Rough figures, taken from calculations and perturbed at random.

The segregation energy relative to bulk silicon for B_Si at the GaP/Si(001) heterointerface (at a coverage of 0.84 × 10¹⁴ atoms cm⁻²), according to approximate r²SCAN, is -0.2 eV.
In this work, the segregation energy relative to bulk germanium for the Na interstitial at the interface between GaAs and the Ge(001) substrate (at a coverage of 1.55 × 10¹⁴ atoms cm⁻²) at the approximate r²SCAN level is about -0.15 eV.
The segregation energy E<sub>seg</sub> from the GaN interior that approximate r²SCAN assigns to In<sub>0.25</sub>Ga<sub>0.75</sub>N on (0001) GaN with Se substitution for N at the interface (at a coverage of 2.85 × 10¹⁴ atoms cm⁻²) is about -0.5 eV.
The segregation energy E<sub>seg</sub> from the Al<sub>0.5</sub>Ga<sub>0.5</sub>As interior obtained with approximate r²SCAN for the Sn-for-Al or Sn-for-Ga substitution at the heterointerface of Al<sub>0.5</sub>Ga<sub>0.5</sub>As on (001)-oriented GaAs (at a coverage of 1.56 × 10¹⁴ atoms cm⁻²) is about 0.06 eV.
With approximate r²SCAN, the segregation energy E<sub>seg</sub> from the GaP interior for the H interstitial at the interface between GaP and the Si(001) substrate (at a coverage of 1.69 × 10¹⁴ atoms cm⁻²) is about -0.42 eV.
Here the segregation energy relative to bulk silicon for beryllium substituted for germanium or silicon at the interface of Si<sub>0.5</sub>Ge<sub>0.5</sub> grown on Si(001) (at a coverage of 0.84 × 10¹⁴ atoms cm⁻²) (remark: the alloy is an ordered stand-in) is given by approximate r²SCAN as about -0.57 eV.
Applied to B in place of Ge or Si at the interface of Si0.5Ge0.5 on Si(110) (1.19×10¹⁴ per cm²) (remark: the alloy is an ordered stand-in), approximate HSE gives the segregation energy E<sub>seg</sub> from the Si<sub>0.5</sub>Ge<sub>0.5</sub> interior as 0.1 eV.
